Surrogate-model predictions

At the ML-estimated r2SCAN+rVV10 level, rhombohedral Ni3C (10-14) with a hexagonal Sc5Ge3 (10-10) overlayer shows a work of separation W_sep of 4.16 J m-2. At the ML-estimated r2SCAN+rVV10 level, trigonal Ni2In3 (0001) with a bcc Li (111) overlayer shows a work of separation W_sep of 2.09 J m-2. According to ML-estimated r2SCAN+rVV10, Fm-3m Rh(110) on R-3m RbDyO2(10-14) (remark: this method failed a lab check: work of separation) has a work of separation W_sep of 1.56 J m-2. According to ML-estimated r2SCAN+rVV10, I4/mmm Gd2BiO2(001) on Pm-3m MgAu(111) has a work of separation W_sep of 2.04 J m-2. According to ML-estimated r2SCAN+rVV10, tetragonal XeF2 (101) with a rhombohedral NiS (11-20) overlayer (remark: this method failed a lab check: work of separation) has a work of separation W_sep of 0.3 J m-2. At the ML-estimated r2SCAN+rVV10 level, Cmcm CaAg(010) on Fm-3m TiC(100) shows a work of separation W_sep of 1.64 J m-2. At the ML-estimated r2SCAN+rVV10 level, rhombohedral Ti5Al2C3 (0001) with a rutile IrO2 (110) overlayer shows a work of separation W_sep of 5.84 J m-2. At the ML-estimated r2SCAN+rVV10 level, cubic Ta3Al2C (100) with a cubic Mo3Si (100) overlayer shows a work of separation W_sep of 5.04 J m-2. At the ML-estimated r2SCAN+rVV10 level, cubic CsF (100) with a cubic NbO (100) overlayer (remark: this method failed a lab check: work of separation) shows a work of separation W_sep of 1.49 J m-2. According to ML-estimated r2SCAN+rVV10, orthorhombic Al4CO4 (010) with a TaN (10-10) (P-6m2) overlayer (remark: this method failed a lab check: work of separation) has a work of separation W_sep of 1.26 J m-2. According to ML-estimated r2SCAN+rVV10, half-Heusler LiAlSi (110) with an orthorhombic PtGe2 (110) overlayer (remark: this method failed a lab check: work of separation) has a work of separation W_sep of 1.45 J m-2. At the ML-estimated r2SCAN+rVV10 level, I4/mmm In(101) on F-43m TiNiSn(110) (remark: this method failed a lab check: work of separation) shows a work of separation W_sep of 2.02 J m-2. At the ML-estimated r2SCAN+rVV10 level, Cmcm Pd3S(001) on Fddd BaAu2P4(001) (remark: this method failed a lab check: work of separation) shows a work of separation W_sep of 2.18 J m-2. According to ML-estimated r2SCAN+rVV10, tetragonal Cu2ZnGeS4 (110) with a fcc Au (100) overlayer (remark: this method failed a lab check: work of separation) has a work of separation W_sep of 1.02 J m-2. According to ML-estimated r2SCAN+rVV10, tetragonal W2B (001) with a tetragonal Pd4S (110) overlayer has a work of separation W_sep of 4.81 J m-2. At the ML-estimated r2SCAN+rVV10 level, trigonal BaZnO2 (0001) with a hexagonal Ni3N (0001) overlayer (remark: this method failed a lab check: work of separation) shows a work of separation W_sep of 1.03 J m-2.